Estimated by a model fitted to DFT

crystal  case  method  remark  result
Ga2O3  Ni_i in the +3 charge state, β-phase  surrogate r2SCAN  -  migration barrier 0.53 eV
monoclinic HfO2  C on O's site next to interstitial Cr  ML-HSE06  shallow levels aren't counted  CBM-referenced depth of ε(+1/0) 2.74 eV